Please note that all values here are machine-learned estimates of the indicated method's results, not actual calculations or measurements. Some random noise has been added.

As for La(111)/MnP-type PdSi(011) with F at a coverage of 1.30 ML between film and substrate (remark: not checked against measurements), the relaxed interfacial work of separation with surrogate r2SCAN comes out at about 1.97 J/m².
For Pt3Sn(111)/O-ended PdCoO2(0001) (delafossite structure) with 5.6 atoms/nm² of Zr between film and substrate (remark: this method has passed no lab check, and failed one on pairs that react), the work of separation (relaxed separated slabs minus the joined interface, per unit area, with the impurity on its preferred side) expected from surrogate r2SCAN+rVV10 is 3.3 J/m2.
The surrogate r2SCAN+rVV10 functional places the separation energy per unit area (after relaxation, impurity kept on the side that minimizes the energy) for W(110) deposited over an amount of Mg equivalent to 3/4 ML on S-ended 211 MAX-type Ti2SC(0001) (remark: this method has passed no lab check, and failed one on pairs that react) at 3.13 J/m2.
For the relaxed separation work of the Ni(111)/BaF2(111) (fluorite structure) stack with Mn at 7.6 atoms per nm² between the layers (remark: not checked against measurements), surrogate r2SCAN yields about 0.91 J/m².
Next is aluminium diboride-type MgB2(10-11) coated with Tl(0001), with 12.4 P atoms per square nanometre at the boundary (remark: not checked against measurements), where surrogate r2SCAN puts the relaxed work of separation (cost per unit area of detaching the film, with the impurity on the more favourable face) at 0.58 J/m2.
In this work, the relaxed interfacial work of separation for the Pd(111)/α-cristobalite-type SiO2(101) interface after the addition of H at 3.7 atoms per nm² (remark: this method failed a lab check: a work of adhesion's change between two substrates) at the surrogate r2SCAN+rVV10 level is 0.5 J/m2.
If surrogate r2SCAN+rVV10 is used for Sn(100) bonded to Hf-ended HfB2(0001) (aluminium diboride structure) with 1.3e15 S atoms per square centimetre in between (remark: this method has passed no lab check, and failed one on pairs that react), the resulting relaxed separation energy per unit area is about 0.75 J/m².
Question: For an interface holding 1/4 ML of Cl between Nb(110) and LiF(110) (rock salt structure) (remark: not checked against measurements), what is the relaxed separation energy per unit area in surrogate r2SCAN? Answer: 0.4 J/m².
For the Sn(100)/MoSi-ended A15-type Mo3Si(001) interface after the addition of 7.4 atoms of N per square nanometre (remark: this method has passed no lab check, and failed one on pairs that react), we find the surrogate r2SCAN+rVV10 relaxed work of separation (cost per unit area of detaching the film, with the impurity on the more favourable face) to be 0.9 J/m2.
The table lists the surrogate r2SCAN+rVV10 interfacial work of separation for Al(111) on β-silicon nitride-type Si3N4(10-10) with B at a dose of 7.9e14 cm^-2 where the two meet (remark: this method failed its lab check) as 2.10 J/m2.
Surrogate r2SCAN+rVV10 puts the impurity-modified work of separation for Bi(0001) on Al2O3(0001) (corundum structure) with Ti impurities at 2.2e14 cm⁻² trapped beneath the film (remark: this method failed a lab check: a work of adhesion's change between two substrates) at 1.1 J/m².
